Ti3Al2Si (C2/c) by ML-r2SCAN meta-GGA -> DOS(EF) 0.61 per eV per atom
Hf5Ta3Zn4CuMo2 (#146) by ML-r2SCAN meta-GGA -> DOS(EF) 0.74 per eV per atom
Sm2HfP3 (I4/mmm) by ML-r2SCAN meta-GGA -> DOS(EF) 0.229 per eV per atom
RuRh2Pt8 (#12) by ML-r2SCAN meta-GGA -> DOS(EF) 1.38 per eV per atom